Within ML-r2SCAN+rVV10, Li (110) on top of MgIn2S4 (100) (remark: this method failed a lab check) is found to have an ideal work of separation of 2.25 J/m^2.
P43212 SiO2(001) on P63/m Ba4Ta2O9(0001) was studied in ML-r2SCAN+rVV10 (remark: this method failed a lab check), where its ideal work of separation equals 1.53 J/m^2.
Within ML-r2SCAN+rVV10, InN (0001)A on top of monoclinic Al2O3 (100) (remark: this method failed a lab check) is found to have an ideal work of separation of 1.07 J/m^2.
Fm-3m Ir2P(110) on R-3m MgCN2(01-12) was studied in ML-r2SCAN+rVV10 (remark: this method failed a lab check), where its ideal work of separation equals 0.79 J/m^2.
Bi2Se3 (0001) on top of TlCl (110) was studied in ML-r2SCAN+rVV10 (remark: this method failed a lab check), where its ideal work of separation equals 0.30 J/m^2.
TiB2 (0001) on top of SrSi6N8 (010) was studied in ML-r2SCAN+rVV10 (remark: this method failed a lab check), where its ideal work of separation equals 3.78 J/m^2.
Fm-3m Ni(111) on Fm-3m BaF2(110), fit 2 was studied in ML-r2SCAN+rVV10 (remark: this method failed a lab check), where its ideal work of separation equals 0.53 J/m^2.
Rh (100) on top of hexagonal MoTe2 (0001) was studied in ML-r2SCAN+rVV10 (remark: this method failed a lab check), where its ideal work of separation equals 1.79 J/m^2.
Within ML-r2SCAN+rVV10, I41/amd Sn(101) on I-4 ZnGa2S4(100) (remark: this method failed a lab check) is found to have an ideal work of separation of 0.60 J/m^2.
Within ML-r2SCAN+rVV10, MgS (100) on top of Ar (111) (remark: this method failed a lab check) is found to have an ideal work of separation of 0.13 J/m^2.
rhombohedral BaTiO3 (11-20) on top of Ba3P4 (110) was studied in ML-r2SCAN+rVV10 (remark: this method failed a lab check), where its ideal work of separation equals 0.86 J/m^2.
Within ML-r2SCAN+rVV10, NaBiO3 (0001) on top of NiSb (0001) (remark: this method failed a lab check) is found to have an ideal work of separation of 2.89 J/m^2.